## Ba2CaFe2PbS3O3 (space group P-1, triclinic)
ML-r²SCAN+rVV10 shifted to the HSE06 gap results
estimated absorption onset energy minus bandgap: 0.10 eV

## La3Cu3Bi4 (space group I-43d), Cr on Cu's site
ML-HSE results
remark: further charges may be stable
(+/0) CTL below the CBM: 0.3 eV

## Cmce CoGe2(110) on Fm-3m CdF2(110), fit 3
ML-r²SCAN+rVV10 with HSE06 band edges results
remark: this method failed a lab check
EF − Ev at the interface: 4.8 eV

## AlPtIr6 (space group P63mc)
ML-r²SCAN results
lowest unscreened intraband plasma energy over electric-field directions: 4.0 eV